Estimated by a model fitted to DFT

surrogate r²SCAN+rVV10 predicts that a film of hexagonal MoN(10-11) on cubic Li(110) has an interfacial work of separation of 2.4 J/m².

surrogate r²SCAN+rVV10 gives Pm-3m BaMoO3(110) on Pm-3m SrTiO3(110) (remark: this method failed a lab check: work of separation) an interfacial work of separation of 3.3 J/m².

surrogate r²SCAN+rVV10 predicts that a film of cubic ThGe(100) on tetragonal CdGeAs2(101) (remark: this method failed a lab check: work of separation) has an interfacial work of separation of 1.1 J/m².

surrogate r²SCAN+rVV10 predicts that a film of cubic Sc3InN(100) on orthorhombic VB(010) has an interfacial work of separation of 3.3 J/m².

surrogate r²SCAN+rVV10 gives a film of rhombohedral PtCoO2(11-20) on monoclinic MoTe2(001) an interfacial work of separation of 1.1 J/m².

surrogate r²SCAN+rVV10 gives Pm-3m ScPt3(100) on F-43m CdS(110) (remark: this method failed a lab check: work of separation) an interfacial work of separation of 1.8 J/m².

surrogate r²SCAN+rVV10 predicts that Pm-3n V3Si(110) on Fddd Sc2Se3(001) (remark: this method failed a lab check: work of separation) has an interfacial work of separation of 2.3 J/m².

surrogate r²SCAN+rVV10 predicts that a film of tetragonal Ni3P(110) on tetragonal AgGaSe2(101) (remark: this method failed a lab check: work of separation) has an interfacial work of separation of 1.1 J/m².

surrogate r²SCAN+rVV10 gives NiAl(110)/CrB-structured VB(111) (remark: this method has passed no lab check, and failed one on pairs that react) an interfacial work of separation of 3.9 J/m².

surrogate r²SCAN+rVV10 predicts that a film of rhombohedral Ti5Al2C3(0001) on cubic LuMg(111) has an interfacial work of separation of 2.9 J/m².

surrogate r²SCAN+rVV10 gives a film of cubic CdTe(110) on orthorhombic Ag3PS4(100) an interfacial work of separation of 0.5 J/m².

surrogate r²SCAN+rVV10 gives CoAl(110)/W-terminated tungsten carbide-structured WC(0001) (remark: this method has passed no lab check, and failed one on pairs that react) an interfacial work of separation of 4.9 J/m².

surrogate r²SCAN+rVV10 gives a film of cubic YSe(100) on cubic InP(110) (remark: this method failed a lab check: work of separation) an interfacial work of separation of 1.1 J/m².

surrogate r²SCAN+rVV10 gives a film of orthorhombic PtGe2(110) on hexagonal AlB2(10-12) an interfacial work of separation of 2 J/m².

surrogate r²SCAN+rVV10 gives a film of cubic ScNi2(110) on cubic Ca3BiN(100) (remark: this method failed a lab check: work of separation) an interfacial work of separation of 1.8 J/m².

surrogate r²SCAN+rVV10 gives a film of hexagonal Pt2Si3(10-10) on tetragonal AuI(001) (remark: this method failed a lab check: work of separation) an interfacial work of separation of 0.3 J/m².

surrogate r²SCAN+rVV10 gives a film of trigonal SnSe2(0001) on orthorhombic SrHfO3(001) an interfacial work of separation of 0.4 J/m².

surrogate r²SCAN+rVV10 predicts that a film of cubic Cu3TaS4(100) on tetragonal AlGaAs2(001) [zincblende (100)] has an interfacial work of separation of 1 J/m².

surrogate r²SCAN+rVV10 predicts that a film of hexagonal VP(10-10) on cubic TaN(100) has an interfacial work of separation of 2.3 J/m².

surrogate r²SCAN+rVV10 predicts that a film of cubic Mo3Ga(110) on orthorhombic Fe3Al2Si4(010) has an interfacial work of separation of 4.7 J/m².

surrogate r²SCAN+rVV10 gives a film of cubic Pd3Sn(100) on cubic LuMg(110) an interfacial work of separation of 4.1 J/m².

surrogate r²SCAN+rVV10 predicts that a film of hexagonal Y5Ge3(0001) on rhombohedral Sb2Te2Se(0001) (remark: this method failed a lab check: work of separation) has an interfacial work of separation of 2.2 J/m².

surrogate r²SCAN+rVV10 gives Fm-3m Al(110) on Fd-3m ZrW2(100) an interfacial work of separation of 4.5 J/m².

surrogate r²SCAN+rVV10 predicts that a film of cubic ThGe(100) on orthorhombic CaAg(111) has an interfacial work of separation of 1.4 J/m².